Output of a DFT surrogate (not simulated directly)

ZrVO₃ [R3̄] by ML-HSE06 -> predicted band gap 2.8 eV
Ho₈Te₂Se₅O₅ [P1] by ML-HSE06 (remark: 4f levels left out) -> predicted band gap 2.3 eV
Ti2Pt4TlSi [I41/amd] by ML-HSE06 -> predicted band gap 0.0 eV
Mg₈PtMo₁₅N₅₆ [P1] by ML-HSE06 -> predicted band gap 1.0 eV
GaTiTe [P4/nmm] by ML-HSE06 -> predicted band gap 0.0 eV
Na₆Li₃Ce₂TcBr₂₄ [Pna2₁] by ML-HSE06 -> predicted band gap 1.3 eV
Ga₂SiN₃ [Pmc2₁] by ML-HSE06 -> predicted band gap 3.2 eV
Cs₂LaCeF₈ [I4̄] by ML-HSE06 -> predicted band gap 4.6 eV